Compound; Space group; Theory; Effective mass (holes) [mₑ]
monoclinic InCuBr4 (indium copper bromide); C2/c, no. 15; ML-r2SCAN+rVV10; 5.6